Calculated results with some random noise added

| Crystal | Symmetry | System | Method | Remark | Result |
|---|---|---|---|---|---|
| alpha-quartz SiO2 | P3221 | nearest-neighbour configuration of C on the O sublattice and B at a site normally held by Si | approximate HSE06 | - | binding energy (positive if they attract) (B_Si(-1) + C_O(+2) → B_Si–C_O(+1)) 4.9 eV |
| θ-Al2O3 | - | Br in interstitial configuration [+1] | approximate r2SCAN | - | activation energy for migration (along [0 1 0]) 0.56 eV |
| monoclinic HfO2 | - | nearest-neighbor pair of substitutional F on the O sublattice and Ca substituting for Hf | approximate HSE06 | the host may rearrange around Ca_Hf–F_O(+1); the host may rearrange around Ca_Hf(0) | binding energy (positive if they attract) (Fermi level at the host's own trapped hole's level) 0.29 eV |
| Si | - | Cr interstitial with charge +1, diamond-cubic, unpaired electrons: 5 | approximate HSE06 | - | migration barrier (in all three dimensions) 0.33 eV |
| ZrO2 | - | Ti in interstitial configuration with charge +4, monoclinic | approximate r2SCAN | - | migration barrier (along [1 0 1]) 2.25 eV |
| SiC | P63mc | In_int(+1), 4H | approximate HSE06 | - | migration barrier (within the (0 0 1) plane) 3.38 eV |
| β-Ga2O3 | - | one Be atom in place of a host Ga atom immediately neighbouring substitutional Al on the Ga site | approximate HSE06 | - | binding energy for Al_Ga(0) + Be_Ga(+1) → Al_Ga–Be_Ga(+1) -0.24 eV |
| zinc-blende InP | - | Cd on In's site next to Si on In's site | approximate HSE06 | - | charge-neutral pair binding energy 1.71 eV |
| Hf0.5Zr0.5O2 in hafnia's polar orthorhombic form, with Hf and Zr in alternate (001) planes | - | Ta on Hf's site next to interstitial O | approximate HSE06 | the host may rearrange around Ta_Hf–O_i(0) | neutral complex dissociation energy 1.74 eV |
| zinc-blende GaP | - | interstitial N atoms [0], unpaired electrons: 1 | approximate HSE06 | - | diffusion barrier (in all three dimensions) 1.43 eV |
| ZnSe | - | interstitial Ge carrying total charge +2, zinc-blende | approximate r2SCAN | - | rate-limiting migration barrier (in all three dimensions) 0.24 eV |
| zinc-blende GaAs | F-43m | oxygen replacing an arsenic atom beside copper substituting for gallium | approximate HSE06 | - | binding energy, neutral complex from neutral partners 1.92 eV |
| C-type Y2O3 | - | single Ge atom replacing Y immediately neighbouring one N atom in place of a host O atom | approximate HSE06 | some electrons of Ge_Y–N_O(-3) may be the host's own | ε(-2/-3) above the valence band maximum 5.5 eV |
| GaSb-I | - | vacancy on the Ga sublattice as a nearest neighbour of a single Be atom replacing Ga | approximate HSE06 | - | -2/-3 level, VBM-referenced -0.1 eV |
| wurtzite AlN | - | B occupying one Al site in the first coordination shell of substitutional Si on the Al site | approximate HSE06 | - | neutral-state association energy 0.68 eV |
| BN | F-43m | nearest-neighbor pair of carbon replacing a nitrogen atom and carbon in place of one boron atom | approximate HSE06 | - | binding energy in the neutral charge state 5.98 eV |
| β-Si3N4 | - | O on N's site next to Si on N's site | approximate HSE06 | the host may rearrange around O_N(-1) | complex binding energy for total charge -2 0.47 eV |
| BeO | P63mc | interstitial H diffusion, wurtzite, charge +1 | approximate HSE06 | - | hopping barrier for long-range diffusion (within the (0 0 1) plane) 0.83 eV |
| wurtzite ZnO | - | interstitial He atoms [0] | approximate HSE06 | - | hopping barrier for long-range diffusion (along [0 0 1]) 1.17 eV |
| InGaZnO4 | P2/m | W_In-V_Zn pair, an ordered alloy | approximate HSE06 | - | ε(+2/+1) measured down from the conduction band edge 2.06 eV |
| cubic Sc2O3 | Ia-3 | substitutional F on the O sublattice next to a Si atom occupying a Sc site | approximate HSE06 | - | stabilization energy of the pair in F_O(+1) + Si_Sc(-1) → F_O–Si_Sc(0) 1.02 eV |
| Cu2O | Pn-3m | Cl on O's site next to Mg on Cu's site | approximate HSE06 | Cl_O–Mg_Cu can rearrange into a lower defect; the host may rearrange around Cl_O(-1) | binding energy (positive if they attract) (Cl_O(-1) + Mg_Cu(0) → Cl_O–Mg_Cu(-1)) 1.05 eV |
| orthorhombic Si2N2O | - | P on Si's site next to interstitial H | approximate HSE06 | P_Si–H_i(+2) is lower with its parts further apart | binding energy (positive if they attract) (Fermi level at the valence band's top) -1 eV |
| hafnon (HfSiO4) | - | P on Si's site | approximate HSE06 | some electrons of P_Si(-3) may be the host's own; some electrons of P_Si(-5) may be the host's own; P_Si(-5) may not be converged | E(-3/-5) − E_VBM 7.32 eV |
| bcc Nb | - | Cu_Nb–V_Nb pair | approximate r2SCAN | - | diffusion barrier (in all three dimensions) 1.29 eV |